These calculated values have been blurred a little, so none is exact

* monoclinic HfO2 (P21/c), extra, interstitial N atom: approximate HSE06 (remark: N_i(-3) can rearrange into a lower defect; the host may rearrange around N_i(-3); N_i can rearrange into a lower defect) distance of the -1/-3 level below the conduction band 2.21 eV